tetragonal Nb3Si2(110) on cubic ZnSe(100)
functional: ML-r2SCAN+rVV10 with HSE06 band edges
remark: this method failed a lab check
electron barrier: 1.15 eV

LuSe (space group P63/mmc)
functional: ML-HSE06
predicted band gap: 0.00 eV

Pmmn Cu3Al(100) on R3m MoS2(0001)
functional: ML-r2SCAN+rVV10
remark: this method failed a lab check
work of separation: 0.71 J/m²

CrWS2 (space group P63/mmc)
functional: ML-r2SCAN
predicted band gap: 0.00 eV

Ga0.75Al0.25N/In0.3125Al0.625Ga0.0625N heterostructure (substrate: ZnO(10−10))
functional: ML-HSE06+SOC
remark: this method failed a lab check
electron barrier from the first layer into the second: -0.41 eV

Bi2GeO5 (space group C2/c, #15)
functional: ML-r2SCAN
static permittivity: 35.1

Al2NiS4 (space group P4122, #91), temp. 300 K
functional: ML-r2SCAN
isotopically pure lattice thermal conductivity: 13.3 W/(m K)

β-Al1.5In0.5O3/β-Al0.5Ga1.5O3 on β-Al0.75In0.5Ga0.75O3(−201)
functional: an ML model of a dielectric-dependent hybrid+SOC
remark: this method failed a lab check
electron barrier from the first layer into the second: -0.74 eV

ZnGeSb2 (space group P21/m, #11)
functional: ML-r2SCAN+rVV10
predicted band gap: 0.00 eV

glassy S68Se20As12
functional: ML-HSE06
remark: a learned potential made the glass
predicted gap without tail states: 2.80 eV

BaAlSbS (space group R3m), N on S's site
functional: ML-HSE06
remark: further charges may be stable
transition level above valence band (0/-1): 0.15 eV

GeSiSe4 (space group I-42m, #121)
functional: ML-DD-r2SCANH with spin-orbit coupling
predicted band gap: 2.52 eV

Ga3Ba4Si (space group R-3m, #166)
functional: ML-r2SCAN
shear modulus: 17.1 GPa

glassy SiO2-Al2O3-GeO2 (19.2 mol% GeO2 and 13 mol% Al2O3, balance SiO2)
functional: ML-r2SCAN+rVV10
remark: a learned potential made the glass
Young's modulus: 68 GPa

V2Rb4O7 (space group P-3m1, #164), Rb_i, growth conditions most conducive to defect formation
functional: ML-r2SCAN with HSE06 band edges
remark: further charges may be stable
formation energy with Fermi level in mid gap: -0.07 eV

monolayer MoSSe (Se side down) supported on Cu3Au(111)
functional: ML-r2SCAN+rVV10
unrelaxed work of separation: 0.75 J/m²

V7Ba7CsO25 (space group Pc, #7)
functional: ML-r2SCAN
predicted band gap: 3.59 eV

V10Ga6SiPd2 (20-21) (space group P-31m, #162)
functional: ML-r2SCAN
surface energy: 2.00 J/m2

Ga4InNi3Sr2 (space group P-4m2, #115)
functional: ML-r2SCAN
shear modulus: 29.4 GPa

yttrium tantalate (space group P2/c, #13), Mg_Y, growth conditions most conducive to defect formation
functional: ML-r2SCAN with HSE06 band edges
remark: further charges may be stable
formation energy with Fermi level in mid gap: 0.54 eV

HgTiBaS11 (space group R-3m, #166)
functional: ML-r2SCAN
mean electron mass: 2.25 m_e

amorphous Al0.6Sc0.4O1.5 on AlGaAs2
functional: ML-r2SCAN with hybrid band edges
remark: a learned potential made the glass; this method failed a lab check
electron barrier: 1.54 eV

In0.125Ga0.875As0.8125P0.1875/Zn0.625Hg0.375S heterostructure (substrate: Ge(110))
functional: ML-HSE06+SOC
remark: this method failed a lab check
electron barrier from the first layer into the second: -0.56 eV

Mo3Ge/AlGaAs2(110) metal-semiconductor junction
functional: ML-r2SCAN
interface energy: 1.49 J/m²